Estimates, from a fitted model

Columns: ML-estimated Debye characteristic temperature [K]; ML-estimated energy of formation [eV/atom]; ML-estimated total thermal conductivity [W/mK]; ML-estimated bulk modulus K [GPa]
Mg4Sn0.07Pd6.93As6: 228 -0.58 12 103
C1.88LuN0.12Ni: 473 -0.45 16 171
Rh15Ir2Se15: 270 -0.37 5.1 139
Al6Ni6C: 458 -0.50 22 170
Sr0.5Bi0.5Sn3Ni: 202 -0.33 14 65
Co0.03Al0.97: 474 -0.10 80 82
EuCr2S2: 297 -1.24 3.1 60
ZnSeS: 302 -0.54 2.0 75
NiFeSi2: 581 -0.43 5.4 191
CrGe2: 467 -0.04 3.9 118
BaGeClF5: 290 -3.13 1.9 47.0
BaS13: 182 -0.33 1.1 11.4
LiMnP: 406 -0.72 7.1 49.0
Ti2.31Zr2.69Sn3: 316 -0.64 5.4 107
La5AgIn3: 171 -0.54 1.4 46.6
BaAuIn: 166 -0.64 6.6 45.6